None of the values below was calculated or measured; each is a machine-learned estimate of what the named method would yield. Some random noise has been added.

Turning to an interface holding 3.3 atoms of boron per square nanometre between CoAl(110) and TiSi2(111) (C54 structure) (remark: this method has passed no lab check, and failed one on pairs that react), the ML-r2SCAN+rVV10 relaxed film-substrate work of separation amounts to 3.2 J/m².
With ML-hybrid DFT (HSE06), the association energy (neutral pair from neutral constituents, > 0 is attractive) for the As-H pair (As_{Si}–H_{Si}) in zinc-blende Si0.5Ge0.5 (F-43m, cubic, ordered alloy) is about 1.4 eV.
We report the ML-r2SCAN+rVV10 work of separation after relaxation for the interface between Pd(111) and Ta2C(01-12) (anti-CdI2 structure) containing oxygen at 3.3 atoms per nm² (remark: this method has passed no lab check, and failed one on pairs that react) as about 2.62 J/m².
ML-DFT (r2SCAN) predicts the interfacial work of separation (both surfaces relaxed, impurity retained by the one that binds it more strongly) for a film of Ni(111) on Hf-ended SrHfO3(010) (orthorhombic perovskite structure) with a sheet density of 3.0e14 boron atoms per cm² at the interface (remark: not checked against measurements) to be 1.6 J/m².
The entry for an interstitial lithium atom at the interface of Si(111) with an overlayer of Ga (α-gallium) (remark: an idealized interface) records the ML-DFT (r2SCAN) interfacial dopant segregation energy as -0.4 eV.
In the case of Ba on Ge's site next to interstitial O in zinc-blende SiGe (F-43m, an ordered alloy), the binding energy E_b for neutral pair from neutral constituents (energy released on pairing) from ML-hybrid DFT (HSE06) is 2.1 eV.
In ML-hybrid DFT (HSE06), the association energy (positive = bound) for neutral pair from neutral constituents associated with the Mn_{Si}–Zrᵢ complex in Si-I is 2.6 eV.
When a Nb–Ru defect pair (Nb_Mo–Ru_Mo) in molybdenite (MoS₂) (P6₃/mmc, hexagonal) is treated with ML-hybrid DFT (HSE06), the pair binding energy for neutral pair from neutral constituents (isolated defects minus complex) is 0.3 eV.
At the ML-r2SCAN+rVV10 level, the relaxed separation work for an overlayer of Ta(110) on Pd2Si(10-11) (Fe2P structure) with sulfur impurities at 1.3e15 cm⁻² at the buried interface (remark: this method has passed no lab check, and failed one on pairs that react) is about 0.9 J/m².
Our ML-hybrid DFT (HSE06) estimate of the binding energy (neutral pair from neutral constituents, positive if bound) for a Se_Si-As_Si pair in Si is 0.34 eV.
With the ML-DFT (r2SCAN) functional, the relaxed work of separation (cost per unit area of detaching the film, with the impurity on the more favourable face) for Ag(111)/Mo-ended Mo3Si(001) (A15 structure) with 4.2e14 atoms/cm² of carbon between film and substrate (remark: not checked against measurements) works out to 1.7 J/m².
We report the ML-DFT (r2SCAN) dopant segregation energy for an interstitial fluorine atom in the interfacial region of WIr (relaxed from COD 1523681)/SiGe(100) (remark: an idealized interface) as about -1.6 eV.
Within the ML-hybrid DFT (HSE06) approximation, the complex binding energy for neutral pair from neutral constituents (energy released on pairing) for F on Ge's site next to interstitial Ta in diamond-cubic Ge (Fd-3m) takes the value about 2.7 eV.
Here the binding energy (positive if they attract) (between neutral defects) for the Cr$_{Si}$–Pt$_{Si}$ center in zinc-blende SiGe (alloy with ordered site occupancy) is given by ML-hybrid DFT (HSE06) as 0.8 eV.
Within the ML-hybrid DFT (HSE06) approximation, the pair binding energy for neutral defects (positive means attraction) for the Pt–Cu complex (Pt_Ge–Cu_Si) in zincblende GeSi (F-43m, modeled as an ordered alloy) takes the value about 0.5 eV.
Q: What is the ML-DFT (r2SCAN) segregation energy (best interface site versus semiconductor bulk, negative values favour pile-up) for nitrogen at a site normally held by Ge at the interface that Ge(100) forms with Ni2Si (Co2Si type) (remark: an idealized interface)? A: -1.06 eV.
